# Approximate values from a learned model (not first-principles results)

Sr3TeO4I2 (P1) by ML-r²SCAN -> enthalpy of formation -2.30 eV/atom
CdCu$_3$O$_4$ (No. 12) by ML-r²SCAN+U -> enthalpy of formation -0.89 eV/atom
Rh$_3$ScP$_2$ (No. 183) by ML-r²SCAN -> enthalpy of formation -1.05 eV/atom
Ni$_5$Mn$_3$ (No. 166) by ML-r²SCAN -> enthalpy of formation -0.20 eV/atom
NiTmB$_4$ (No. 55) by ML-r²SCAN -> enthalpy of formation -0.62 eV/atom
La$_6$TaVTe$_{10}$Ir$_4$ (No. 139) by ML-r²SCAN+rVV10 -> enthalpy of formation -1.17 eV/atom
NiY$_3$LaTe$_4$ (No. 160) by ML-r²SCAN -> enthalpy of formation -1.44 eV/atom
Hf3Ni2Ge2 (C2/m) by ML-r²SCAN -> enthalpy of formation -0.65 eV/atom